Estimated by a model fitted to DFT

We ran ML-HSE06 hybrid DFT on interstitial F next to interstitial Si in alpha-quartz SiO2 [P3221] and found that its binding energy (positive if they attract) (F_i(-1) + Si_i(-1) → F_i–Si_i(-2)) is -0.32 eV.
We ran ML-estimated HSE06 hybrid DFT on a Ga–K defect pair (Ga_Si–K_Si) in diamond cubic elemental silicon [Fd3̄m, cubic] and found that its binding energy (positive if they attract) (between neutral defects) is 1.78 eV.
When an As–Mn defect pair (As_N–Mn_Al) in 2H-aluminium nitride is calculated with surrogate HSE06 hybrid DFT, the binding energy (positive if they attract) (As_N(0) + Mn_Al(0) → As_N–Mn_Al(0)) is 1.03 eV.
We ran ML-estimated HSE06 hybrid DFT on a Ta–Be defect pair (Ta_Hf–Beᵢ) in hafnium zirconate [Pc, monoclinic] (an ordered alloy) and found that its binding energy (positive if they attract) (Fermi level at mid-gap) is -0.09 eV.
We ran ML-estimated HSE06 hybrid DFT on a Cu–N defect pair (Cuᵢ–Nᵢ) in beta-carborundum and found that its binding energy (positive if they attract) (between neutral defects) is 2.18 eV.
When Br on O's site next to S on O's site in monoclinic HfO2 [P21/c] is calculated with surrogate HSE06 hybrid DFT, the binding energy (positive if they attract) (Br_O(+1) + S_O(+2) → Br_O–S_O(+3)) is 0.4 eV.
When Si on Al's site next to Si on Al's site in alpha-Al2O3 [R-3c] is calculated with ML-predicted HSE06 hybrid DFT, the binding energy (positive if they attract) (Si_Al(-1) + Si_Al(+1) → Si_Al–Si_Al(0)) is 1.1 eV.
When a Cl–Te defect pair (Cl_O–Te_O) in baddeleyite (zirconium oxide) is calculated with ML-predicted HSE06 hybrid DFT, the binding energy (positive if they attract) (Cl_O(+1) + Te_O(+6) → Cl_O–Te_O(+7)) is -0.23 eV.